Rough figures, taken from calculations and perturbed at random

With approximate r2SCAN meta-GGA, we obtain for vacancy-assisted diffusion of substitutional B on Ga sites in GaAs in F-43m, No. 216 (zinc-blende, -3 charge state) an E_mig for 3D diffusion of 2.65 eV. Calculations on Mn_i migration in LaAlO3 in R-3c, No. 167 (rhombohedral, neutral, unpaired electrons: 1) with approximate HSE06 hybrid DFT yield a migration energy barrier along the [1 2 -1] direction of 1.9 eV. With approximate r2SCAN meta-GGA, we obtain for vanadium migration by the interstitial mechanism in ZrO2 in P21/c (monoclinic, charge +5) a migration energy barrier along the [1 0 1] direction of 2.14 eV. With approximate HSE06 hybrid DFT, we obtain for Ta migration by the interstitial mechanism in HfO2 in Pca21 (polar orthorhombic, charge +2, unpaired electrons: 1) (remark: r2SCAN's barrier changed by +0.33 eV from the smaller supercell to the larger, so it may not be converged in the cell's size) a migration energy barrier along the [0 0 1] direction of 2.65 eV. With approximate HSE06 hybrid DFT, we obtain for Sn_i migration in Si3N4 in P6_3/m, No. 176 (β-phase, neutral) a migration energy barrier along the [0 0 1] direction of 0.17 eV. With approximate HSE06 hybrid DFT, we obtain for N_i migration in In2O3 in Ia-3, No. 206 (bixbyite, +3 charge state) an E_mig for 3D diffusion of 0.6 eV. Calculations on Ta migration by the interstitial mechanism in GeO2 in P3121 (α-quartz, charge +2, unpaired electrons: 1) with approximate r2SCAN meta-GGA (remark: In r2SCAN a form with the displaced host atom further from the guest, or the host further rearranged, lies up to 0.3 eV below the lowest compact form) yield a migration energy barrier along the [0 0 1] direction of 0.89 eV. With approximate r2SCAN meta-GGA, we obtain for Co_i migration in HfSiO4 in I4_1/amd, No. 141 (zircon-type, neutral, unpaired electrons: 1) a migration energy barrier along the [0 0 1] direction of 0.66 eV. Calculations on Pd migration by the vacancy mechanism in Nb in Im-3m (bcc, on Nb's site, paired with a vacancy of Nb) with approximate r2SCAN meta-GGA yield an E_mig for 3D diffusion of 1.34 eV. With approximate r2SCAN meta-GGA, we obtain for Ca_i migration in InGaAs2 in P-4m2, No. 115 (ordered zinc-blende, +2 charge state) a migration barrier within the (0 0 1) plane of 1.24 eV. Calculations on vacancy-assisted diffusion of substitutional C on O sites in Al2O3 in R-3c, No. 167 (corundum, neutral) with approximate HSE06 hybrid DFT yield an E_mig for 3D diffusion of 2.83 eV. Calculations on B_i migration in Cu2O in Pn-3m, No. 224 (cuprite, -1 charge state) with approximate r2SCAN meta-GGA (remark: The program warned of excitonic_instability at the lowest form or on the highest hop, so an electronic state may not be the lowest; The lowest form's or the saddle's largest moves, in the smaller cell and then in HSE06, add up to over 0.8 Å, so HSE06's value is less sure) yield an E_mig for 3D diffusion of 2.05 eV.